Output of a DFT surrogate for materials that may not exist.

| compound | symmetry | case | theory | remark | result |
|---|---|---|---|---|---|
| ZrN/Si(110) interface, with segregated Ti | - | - | ML-r2SCAN | - | interfacial energy 1.08 J/m^2 |
| Y–Sc–Zr–O glass (22.5 at.% Y, 14.2 at.% Sc, 2.8 at.% Zr and 60.6 at.% O) | - | - | ML-r2SCAN with HSE06's shift | a learned potential made the glass; this method failed a lab check | predicted E_Tauc 5.33 eV |
| VBr4 | C2/m | (11-1) facet | ML-r2SCAN+rVV10 | - | specific surface energy 0.15 J/m^2 |
| Pr0.6Ga0.4O1.5/GaN | - | - | ML-r2SCAN with hybrid band edges | a learned potential made the glass; this method failed a lab check; 4f levels left out | electron barrier height 1.27 eV |
| MgSe glass (atomic ratio Mg:Se = 35:65) | - | - | ML-r2SCAN+rVV10 | a learned potential made the glass | Young's modulus of elasticity 34.6 GPa |
| Si–Ti–O–N glass (31.2 at.% Si, 3.5 at.% Ti, 57.5 at.% O and 7.8 at.% N) | - | - | ML-r2SCAN | a learned potential made the glass | formation energy per atom (ΔEf) -2.66 eV/atom |
| SrPuO3 | C2221 | neutral vacant Sr site (Va_Sr), in the strontium-rich limit | ML-r2SCAN | - | formation energy 6.86 eV |
| MgO | P63mc | Ba on O's site | ML-PBE0 | further charges may be stable | acceptor level (-1/0) above Ev 5.69 eV |
| MgVFe3Pb5 | P1 | (101) facet | ML-r2SCAN | - | workfunction 3.98 eV |
| Si–La–O–N glass (34.5 at.% Si, 1.4 at.% La, 50 at.% O and 14.1 at.% N) | - | - | ML-r2SCAN | a learned potential made the glass | dielectric constant κ (static) 5.49 |
| Zr–Sc–Al–Hf–O glass (14.6 at.% Zr, 9.8 at.% Sc, 8.7 at.% Al, 3.3 at.% Hf and 63.6 at.% O) | - | - | ML-r2SCAN with HSE06's shift | a learned potential made the glass; this method failed a lab check | predicted E_Tauc 5.32 eV |
| Sn3Mn2GeO9 | R-3m | (10-11) facet, from the bulk band edges | ML-HSE06 | - | ionization energy 5.90 eV |
| ZrPd3/GaSb(110) interface | - | - | ML-r2SCAN with HSE06 band edges | this method failed a lab check | electron injection barrier 0.35 eV |
| Cs2B2S3O13 | P21/c | (010) facet | ML-r2SCAN | - | *CH3 adsorption energy ΔE from r2SCAN 1.75 eV |
| AgAl3As2Se2 | P-4m2 | Se on As's site | ML-HSE06 | further charges may be stable | donor level (0/+1) above Ev 2.07 eV |
| Zr2Si(001) on a LaP(100) substrate | - | - | ML-r2SCAN+rVV10 with HSE06 band edges | this method failed a lab check | electron injection barrier -0.47 eV |